Surrogate-model predictions

Compound; Theory; Remark; Work of separation [J/m²]
CuAl(11-2) [C2/m] on an InN(11-20) [P6_3mc] substrate; ML-estimated r2SCAN+rVV10; this method failed a lab check: work of separation; 2.3
P21/m MoTe2(001) on I-42d MgSiAs2(110); ML-estimated r2SCAN+rVV10; this method failed a lab check: work of separation; 0.2
Au(111) [Fm-3m] on a Pt2Ge(11-21) [P-62m] substrate; ML-estimated r2SCAN+rVV10; -; 2.2
MnIr(112) [P4/mmm] on a Bi2Te3(0001) [R-3m] substrate; ML-estimated r2SCAN+rVV10; this method failed a lab check: work of separation; 1.6
P63/mcm Nb5N6(10-10) on Fm-3m Au(111); ML-estimated r2SCAN+rVV10; -; 2.7
Cu(100) [Fm-3m] on a SrMg(100) [Pm-3m] substrate; ML-estimated r2SCAN+rVV10; -; 2.1
Cmcm Zr3AlN(021) on Fm-3m Ag(110); ML-estimated r2SCAN+rVV10; -; 2.6
BaWO4(101) covered by TiN(001); ML-estimated r2SCAN+rVV10; this method failed a lab check: a work of adhesion's change between two substrates; 0.7
Pd4S(100) [P-42_1c] on an YZn(110) [Pm-3m] substrate; ML-estimated r2SCAN+rVV10; -; 4
Ir2Si(001) [Pnma] on a MnPS3(001) [C2/m] substrate; ML-estimated r2SCAN+rVV10; this method failed a lab check: work of separation; 0.8
ThTe(110) [Pm-3m] on a Sr2B2O5(001) [P2_1/c] substrate; ML-estimated r2SCAN+rVV10; this method failed a lab check: work of separation; 1.3
ScPd3(100) [Pm-3m] on a KMgF3(100) [Pm-3m] substrate; ML-estimated r2SCAN+rVV10; this method failed a lab check: work of separation; 1
Ca3SnO(110) [Pm-3m] on an AlAsO4(01-12) [P3_121] substrate; ML-estimated r2SCAN+rVV10; -; 2.4
IrF3(0001) [R-3c] on a Ca3BN3(110) [P4/mmm] substrate; ML-estimated r2SCAN+rVV10; -; 3
VB(001) [Cmcm] on a LaRh(111) [Cmcm] substrate; ML-estimated r2SCAN+rVV10; -; 3.3
ScSi(001) [Cmcm] on a GaAs(100) [F-43m] substrate; ML-estimated r2SCAN+rVV10; this method failed a lab check: work of separation; 1.5
CuTe(001) [Pmmn] on a ZrN(100) [Fm-3m] substrate; ML-estimated r2SCAN+rVV10; -; 1.3
P21/c MoO2(10-1) on I4/m Ti5Te4(100); ML-estimated r2SCAN+rVV10; -; 1.7
Re(10-10) [P6_3/mmc] on a Ti2GaN(0001) [P6_3/mmc] substrate; ML-estimated r2SCAN+rVV10; -; 5.3
ZrC(001) covered by Ir(111); ML-estimated r2SCAN+rVV10; this method has passed no lab check, and failed one on pairs that react; 3.5
Ir(100) [Fm-3m] on a Lu(0001) [P6_3/mmc] substrate; ML-estimated r2SCAN+rVV10; -; 5.7
HfIr3(100) [Pm-3m] on a K2Te(110) [Fm-3m] substrate; ML-estimated r2SCAN+rVV10; this method failed a lab check: work of separation; 1.5
CeO2(111) covered by Li(110); ML-estimated r2SCAN+rVV10; this method failed a lab check: a work of adhesion's change between two substrates; 2.1
CoGe(001) [C2/m] on a GaSb(110) [F-43m] substrate; ML-estimated r2SCAN+rVV10; this method failed a lab check: work of separation; 1.9